Surrogate-model predictions

| Formula | Method | Work of separation [J m-2] |
|---|---|---|
| rutile IrO2(110) on a fcc Ag(100) substrate | ML-r²SCAN+rVV10 | 1.79 |